Estimates for ideal, clean interfaces

When Ce(111)/MgAl$_2$O$_4$(001) is calculated with ML-predicted r²SCAN+rVV10 (remark: this method failed a lab check: a work of adhesion's change between two substrates), the work of separation is 1.14 J/m².
When Sr(001)/LiAlO$_2$(100) is calculated with ML-predicted r²SCAN+rVV10 (remark: this method failed a lab check: a work of adhesion's change between two substrates), the work of separation is 0.36 J/m².
When Cs(110) (Im$\bar{3}$m)/AlSb(110) (F$\bar{4}$3m) is calculated with ML-predicted r²SCAN+rVV10 (remark: this method failed a lab check: work of separation), the work of separation is 0.74 J/m².
When Cu(110) (Fm$\bar{3}$m)/Ni$_3$S$_2$(10$\bar{1}$1) (R32) is calculated with ML-predicted r²SCAN+rVV10, the work of separation is 2 J/m².
We ran ML-predicted r²SCAN+rVV10 on Pm-3m CoGa(110) on P63/mmc LiNbO2(0001) (remark: this method failed a lab check: work of separation) and found that its work of separation is 1.02 J/m².
When B$_{13}$C$_2$(01$\bar{1}$2) (R$\bar{3}$m)/V$_2$AlC(0001) (P6$_3$/mmc) is calculated with ML-predicted r²SCAN+rVV10, the work of separation is 6.62 J/m².
When Ti$_3$Al(20$\bar{2}$1) (P6$_3$/mmc)/Pt$_2$Si(112) (I4/mmm) is calculated with ML-predicted r²SCAN+rVV10, the work of separation is 4.08 J/m².
We ran ML-predicted r²SCAN+rVV10 on MgPdF$_6$(01$\bar{1}$2) (R$\bar{3}$)/K$_3$AuO(110) (Pm$\bar{3}$m) and found that its work of separation is 1.2 J/m².
We ran ML-predicted r²SCAN+rVV10 on Au$_2$O$_3$(110) (Fdd2)/CaS(100) (Fm$\bar{3}$m) and found that its work of separation is 2.52 J/m².
When AgInSe$_2$(110) (I$\bar{4}$2d)/KI(100) (Fm$\bar{3}$m) is calculated with ML-predicted r²SCAN+rVV10, the work of separation is 0.23 J/m².
When NbIr$_3$(100) (Pm$\bar{3}$m)/Pt(111) (Fm$\bar{3}$m) is calculated with ML-predicted r²SCAN+rVV10, the work of separation is 5.75 J/m².
When Zr$_5$Te$_4$(100) (I4/m)/MnPt(110) (P4/mmm) is calculated with ML-predicted r²SCAN+rVV10, the work of separation is 1.76 J/m².